La5Ir2Sb (I4/mcm); ML-DFT (r2SCAN); imaginary part of the interband dielectric function at 5 eV 8.6
MnPtSb6 (C2/m); ML-DFT (r2SCAN); elastic stiffness C44 36.7 GPa